Machine-learning estimates for materials that may not exist (not calculations)

crystal	space group	case	theory	impurity solution energy relative to its pure element [eV]
hexagonal Ru	P63/mmc	In as a dilute alloying solute	ML-r2SCAN	1.22